Rough figures, taken from calculations and perturbed at random.

Modelling the Sb2Te2Se/InSe vdW heterojunction with approximate r2SCAN+rVV10 with HSE06 band edges, one finds that the CBO (Sb2Te2Se relative to InSe) is 0.02 eV.
The short answer is that the approximate HSE06 hybrid DFT interface segregation energy E_seg with respect to bulk Ge for the F interstitial at the interface between GaAs and the Ge(001) substrate (2D concentration of 1.55×10¹⁴ atoms per cm²) is about -0.49 eV.
For Si_N-C_N in beta-silicon nitride, the pair binding energy (neutral pair from neutral constituents, energy released on pairing) expected from approximate HSE06 hybrid DFT is 4.08 eV.
In approximate r2SCAN meta-GGA, the ΔE_m for 3D migration associated with v_Zn-mediated Cu_Zn diffusion in zincblende zinc telluride (3- charge state) (remark: The guest and the vacancy have formal charges of one sign, so they may repel, and be kept together only by the definition) is about 1.4 eV.
With exchange and correlation described by approximate r2SCAN meta-GGA, the ΔE (substituting for Ge in Si0.75Ge0.25 atomic layer 2, relative to the main interface site) for Br as an interstitial at the interface of Si0.75Ge0.25 on Si(110) (1.19×10¹⁴ per cm²) (remark: another sort of site lies lower; the alloy is an ordered stand-in) is about -0.29 eV.
Using approximate HSE06 + SOC, we find that the change in electron Schottky barrier height for silicon contacted by amorphous Ti0.50Si0.50 (sample 14) with Al in place of Si at site 1 of plane 3 (4 neighboring Si atoms) (remark: the film changed) is 0.39 eV.
Within approximate HSE06 + SOC, the CBO (Cd0.1875Mg0.8125Se0.75Te0.25 relative to Hg0.625Mg0.375Se0.875Te0.125) for the interface of Hg0.625Mg0.375Se0.875Te0.125 with Cd0.1875Mg0.8125Se0.75Te0.25, (001) orientation, at the in-plane lattice constant of Zn0.875Mg0.125Te comes to 1.46 eV.
For reference, the approximate r2SCAN meta-GGA CBO (Si0.5Ge0.5 relative to Si) for the interface of Si0.5Ge0.5 grown on (001) silicon (remark: the alloy is an ordered stand-in) is about 0.02 eV.
Result for the interface of KNbO3 with BiInO3, (001) orientation, at the in-plane lattice constant of BiInO3 (remark: this method failed a lab check: barrier for electrons), approximate dielectric-dependent hybrid + SOC level, CBO (BiInO3 relative to KNbO3): 1.24 eV.
Within the approximate r2SCAN meta-GGA approximation, the vacancy formation energy (VFE) for v_Ta-mediated Si_Ta diffusion in bcc tantalum takes the value about 3.04 eV.
For In on Zn's site next to interstitial H in wurtzite ZnO (P63mc), the pair binding energy (neutral pair from neutral constituents, energy released on pairing) expected from approximate HSE06 hybrid DFT is about -0.44 eV.
System: the WSe2/ZrNI vdW heterojunction (remark: this method failed a lab check: barrier for holes); functional: approximate r2SCAN+rVV10 with HSE06 band edges; VBO (ZrNI relative to WSe2): 0.0 eV.
